Approximate values from a learned model for real and hypothetical materials (not simulated directly)

ML-r2SCAN+rVV10 run on amorphous Si72Ni22Li6 oxide (remark: a learned potential made the glass) finished: energy of formation ΔEf = -2.8 eV/atom
ML-r2SCAN+rVV10 run on glassy S93Zr7 (remark: a learned potential made the glass) finished: energy of formation ΔEf = -0.1 eV/atom
ML-r2SCAN+rVV10 run on glassy Ti0.84Zn0.16O1.84 (remark: a learned potential made the glass) finished: energy of formation ΔEf = -3.1 eV/atom
ML-r2SCAN meta-GGA run on a-Co77W7Zr16 (remark: a learned potential made the glass) finished: energy of formation ΔEf = 0.0 eV/atom